Surrogate-model predictions

monoclinic HfO2 (P21/c), Hf monovacancy as a nearest neighbour of the Na interstitial | surrogate HSE06 (remark: shallow levels aren't counted) | 0/-1 charge-state transition energy above the VBM 1.54 eV